formula & space group & case & theory & remark & result \\
\hline
Ca5Ba7 & C2/m, #12 & - & ML-DFT-r2SCAN & - & interband part of Im ε(ω) at a photon energy of 2 eV 6.35 \\
TiSnS4 & C2/m & - & ML-r2SCAN+rVV10 & - & interband part of Im ε(ω) at a photon energy of 0.5 eV 0.84 \\
SnCdRb2SeS3 & Cm, #8 & - & ML-r2SCAN+rVV10 and r2SCAN & - & maximum squared thickness-shear coupling factor 3.8 % \\
Co3La2Ge & P4/m, #83 & - & ML-DFT-r2SCAN & - & interband part of Im ε(ω) at a photon energy of 1.25 eV 32.5 \\
NdPO4 & P2/c, #13 & T = 300 K & ML-DFT-r2SCAN & - & frequency at 90% cumulative lattice thermal conductivity 201 cm^-1 \\
Rh5Mg4Ca & P4/mmm, #123 & - & ML-DFT-r2SCAN & - & density 6.85 g/cm3 \\
MgIn2Ge3 & Cmcm, #63 & - & ML-r2SCAN+U & - & V/N 24.0 A^3/atom \\
cubic AlSb(100) contacted by hexagonal Pt2Si3(10-10) & - & - & ML-r2SCAN+rVV10 with HSE06 band edges & this method failed a lab check & ΦBp 0.46 eV \\
Rh3Cu4Ni & I4/mmm, #139 & - & ML-DFT-r2SCAN & - & L* 85.3 \\
AlInZnTe2Se2 & P1, #1 & T = 300 K & ML-r2SCAN+rVV10 & - & percentage contribution of four-phonon processes to the scattering of heat-carrying phonons 8.4 \\
BaNi2(VO4)2 & R-3 & (10-11) surface & ML-r2SCAN+U & - & predicted electronic band gap of the surface 2.96 eV \\
In2ZnAgSc4 & R-3m, #166 & - & ML-DFT-r2SCAN & - & interband part of Im ε(ω) at a photon energy of 2 eV 17.2 \\